Every entry in this file is a machine-learned estimate of what the listed functional would return, not a calculated or measured result. Some random noise has been added.

As for H on Si's site next to interstitial Mn in diamond cubic Si (Fd-3m), the Eb (positive if bound) for neutral defects with estimated DFT-HSE06 comes out at about 2.8 eV.
Modelling a film of Ir(111) on α-silicon nitride-type Si3N4(0001) with a sheet density of 3.9e14 B atoms per cm² at the interface (remark: this method failed its lab check) with estimated r²SCAN+rVV10, one finds that the work of separation (relaxed, with the impurity staying on whichever surface gives the lower energy) is about 2.6 J/m².
Estimated work of separation after relaxation for PdCoO2(01-12) covered first with 10.4 atoms/nm² of S and then with Rh(001) (remark: not checked against measurements) (estimated DFT-r2SCAN): about 0.4 J/m².
In the estimated DFT-HSE06 description of a single Ta interstitial bound to a dopant-vacancy complex of composition GeV in diamond cubic Si (Fd-3m), the sequential binding energy (energy with which the preformed neutral cluster holds one further neutral interstitial) is about 3.33 eV.
For substitutional Mg on the Si site at the interface that Si(110) forms with VN (remark: an idealized interface), estimated DFT-r2SCAN gives the interface segregation energy (lowest-energy interface site minus semiconductor bulk site) as -3.61 eV.
The predicted relaxed separation energy per unit area for the Sn(100)/HfSi(210) boundary decorated with O at a coverage of 0.67 ML (remark: this method has passed no lab check, and failed one on pairs that react), using estimated r²SCAN+rVV10, is 0.8 J/m².
This section concerns one N atom in an interstitial position at the boundary between Si(111) and a film of Pt2Ge (remark: an idealized interface), whose interface segregation energy (lowest-energy interface site minus semiconductor bulk site) in estimated DFT-r2SCAN is -1.6 eV.
Checked the estimated DFT-HSE06 trap binding energy (last interstitial only, all species neutral, positive if trapped) for a cluster of two P substituted next to a vacancy in diamond-cubic Ge (Fd-3m) with an interstitial Ni atom attached and got about 3.4 eV.
The table lists the estimated DFT-HSE06 pair binding energy (neutral pair from neutral constituents, energy released on pairing) for a Li–C defect pair (LiSi–CSi) in elemental silicon as about 1.3 eV.
Going by estimated DFT-HSE06, the binding energy (positive if they attract) (between neutral defects) for Ca substituting for Ge neighboring Re substituting for Si in zinc-blende Si0.5Ge0.5 (F-43m, atomically ordered alloy) should be about 2.38 eV.
This section concerns the interface between Bi(0001) and MoN-terminated MoN(11-20) containing 0.57 ML of Cl (remark: this method has passed no lab check, and failed one on pairs that react), whose work of separation (relaxed separated slabs minus the joined interface, per unit area, with the impurity on its preferred side) in estimated r²SCAN+rVV10 is 0.4 J/m².
Note that the estimated DFT-r2SCAN bulk-to-interface transfer energy (dopant energy at the best interface site minus that in the semiconductor) for a substitutional Bi atom at an interface site in the Bi (arsenic type)/Ge(001) stack (remark: an idealized interface) is about -1.1 eV.
Density functional theory with estimated DFT-HSE06 puts the pair stabilization energy (energy saved by combining two neutral defects into a neutral complex) for a complex of Cl on the S sublattice and a single Mn adatom at nearest-neighbour separation in monolayer WS2 at 2.51 eV.
For a system consisting of the aluminum–phosphorus complex (Al_{Ge}–P_{O}) in rutile germania (No. 136), the estimated DFT-HSE06 binding energy (positive if they attract) (between neutral defects) is 1.6 eV.
This section concerns P substituting for Ge in the interfacial region of Ir2Si/Ge(110) (remark: an idealized interface), whose minimum segregation energy (interface minus semiconductor interior, at the most favourable site) in estimated DFT-r2SCAN is -1.4 eV.
For the binding energy (neutral defects, > 0 is attractive) for Br on Te's site next to interstitial B in zinc-blende CdTe (F-43m), the estimated DFT-HSE06 value is 1.16 eV.
